Neural-network predictions for materials that may not exist:

manganese in tungsten at 550 K by ML-r2SCAN => free energy of grain boundary segregation -0.66 eV
lithium in copper at 400 K by ML-r2SCAN => free energy of grain boundary segregation -0.28 eV
Pd in Ru at 750 K by ML-r2SCAN => free energy of grain boundary segregation -0.38 eV
Mn in Ta at 450 K by ML-r2SCAN => free energy of grain boundary segregation -0.71 eV
zirconium in platinum at 650 K by ML-r2SCAN => free energy of grain boundary segregation -0.17 eV
Ga solute in hcp Co at 900 K by ML-r2SCAN => free energy of grain boundary segregation -0.17 eV
Br in Ru at 650 K by ML-r2SCAN => free energy of grain boundary segregation -1.57 eV
Te in Mo at 750 K by ML-r2SCAN => free energy of grain boundary segregation -1.33 eV
Sn in Rh at 500 K by ML-r2SCAN => free energy of grain boundary segregation -0.55 eV
Hg in Al at 550 K by ML-r2SCAN => free energy of grain boundary segregation -0.44 eV
mercury in copper at 500 K by ML-r2SCAN => free energy of grain boundary segregation -0.54 eV
fluorine in palladium at 450 K by ML-r2SCAN => free energy of grain boundary segregation -0.74 eV
zinc in aluminum at 500 K by ML-r2SCAN => free energy of grain boundary segregation -0.16 eV
bismuth in ruthenium at 900 K by ML-r2SCAN => free energy of grain boundary segregation -1.02 eV
iridium in palladium at 550 K by ML-r2SCAN => free energy of grain boundary segregation -0.14 eV
chlorine in tungsten at 400 K by ML-r2SCAN => free energy of grain boundary segregation -2.81 eV
Mn in Ag at 650 K by ML-r2SCAN => free energy of grain boundary segregation -0.01 eV
oxygen in copper at 500 K by ML-r2SCAN => free energy of grain boundary segregation -0.87 eV
potassium in molybdenum at 850 K by ML-r2SCAN => free energy of grain boundary segregation -2.24 eV
nitrogen in copper at 900 K by ML-r2SCAN => free energy of grain boundary segregation -0.56 eV
Cl in Ag at 700 K by ML-r2SCAN => free energy of grain boundary segregation -0.48 eV
carbon in molybdenum at 450 K by ML-r2SCAN => free energy of grain boundary segregation -2.28 eV
Y in Ag at 800 K by ML-r2SCAN => free energy of grain boundary segregation -0.37 eV
cadmium in rhodium at 900 K by ML-r2SCAN => free energy of grain boundary segregation -0.58 eV
S in Ta at 650 K by ML-r2SCAN => free energy of grain boundary segregation -2.33 eV
vanadium in ruthenium at 550 K by ML-r2SCAN => free energy of grain boundary segregation -0.18 eV
lanthanum in molybdenum at 600 K by ML-r2SCAN => free energy of grain boundary segregation -2.16 eV
nitrogen in platinum at 500 K by ML-r2SCAN => free energy of grain boundary segregation -0.40 eV
iodine in molybdenum at 500 K by ML-r2SCAN => free energy of grain boundary segregation -1.76 eV
S in Cu at 750 K by ML-r2SCAN => free energy of grain boundary segregation -0.95 eV
iodine in tantalum at 550 K by ML-r2SCAN => free energy of grain boundary segregation -1.25 eV
scandium in copper at 900 K by ML-r2SCAN => free energy of grain boundary segregation -0.78 eV